Estimated by a model fitted to DFT

| Formula | Method | Remark | Work of separation [J/m²] |
|---|---|---|---|
| cubic K$_{2}$SnCl$_{6}$(111)/rhombohedral KSmS$_{2}$(0001) interface | estimated r2SCAN+rVV10 | - | 0.28 |
| cubic ZnSe(110)/hexagonal LaSeF(10-10) interface | estimated r2SCAN+rVV10 | - | 0.33 |
| monoclinic Ca$_{3}$WO$_{6}$(10-1)/rhombohedral BiFeO$_{3}$(11-20) interface | estimated r2SCAN+rVV10 | - | 2.53 |
| P63/mcm Zr5Ge3(0001) on P4/mmm MnPt(110) | estimated r2SCAN+rVV10 | - | 3.51 |
| Cmcm YGe(111) on P63/mmc CuAlO2(10-10) | estimated r2SCAN+rVV10 | this method failed a lab check: work of separation | 1.29 |
| hexagonal Nb$_{2}$AlC(10-10)/orthorhombic BaZnOS(110) interface | estimated r2SCAN+rVV10 | this method failed a lab check: work of separation | 1.88 |
| hexagonal C(0001)/monoclinic MoO$_{2}$(010) interface | estimated r2SCAN+rVV10 | - | 0.54 |
| Pm-3m YbPd(110) on P-3m1 PdTe2(0001) | estimated r2SCAN+rVV10 | - | 1.98 |